Compound; Theory; Remark; low-frequency dielectric constant
amorphous W0.62Nb0.27H0.11 (2.571 g/cc); ML-r2SCAN; a learned potential made the glass; 17.4